Machine-learning estimates for real and hypothetical materials (not first-principles results):

ML-r2SCAN+rVV10 with HSE06 band edges predicts that interstitial O in Mg2ZnTeO6 in Pna21 (in the growth that favours it most) (remark: further charges may be stable) has a defect formation energy at mid-gap of 3.27 eV. ML-r²SCAN gives trigonal Sr9La2Ti12O36 in P3m1, no. 156 an incompressibility of 167 GPa. ML-r2SCAN+rVV10 with HSE06 band edges gives ZrSiS/MoTe2 monolayer (remark: this method failed a lab check) a φBn of 1.06 eV. ML-DD-RSH-CAM predicts that a substitutional aluminum impurity at the germanium site (AlGe) in monoclinic magnesium metagermanate in C2/c, no. 15 (remark: further charges may be stable) has a (0/-1) charge transition level above the VBM of 2.55 eV. an ML model of a dielectric-dependent hybrid+SOC predicts that β-AlIn0.25Ga0.75O3/β-AlGaO3, (−201) orientation, at the in-plane lattice constant of β-Al1.25In0.25Ga0.5O3 (remark: this method failed a lab check) has a valence band lineup (β-AlIn0.25Ga0.75O3 measured from β-AlGaO3) of 0.19 eV. ML-r²SCAN predicts that monoclinic Al15Zn8Cu5Ir8 in Cm, no. 8 has an E_form of -0.51 eV atom⁻¹. ML-r2SCAN+rVV10 predicts that Cmc21 Ag2GeS3(100) on P4mm PbTiO3(100) (remark: this method failed a lab check) has an ideal work of separation (W_sep) of 0.49 J m-2. ML-r2SCAN+rVV10 gives Na3SnS3 in C2/m a mh of 1.27 m0. ML-r²SCAN gives Cs2Zn2BeTe4 in Ibam a high-frequency dielectric constant ε∞ (r2SCAN) of 5.44. ML-r²SCAN predicts that a Hf2Ga3/CdS(10-10) stack has an interface energy of 0.18 J m-2. ML-r²SCAN predicts that amorphous 62SrO–20MgO–18SiO2 (mol%) (remark: a learned potential made the glass) has an energy of formation of -3.04 eV atom⁻¹. ML-RPBE gives tetragonal Ti2CrMo2Rh3 (103) in P4/mmm, no. 123 a nitrogen adsorption energy calculated with the RPBE functional of -1.78 eV.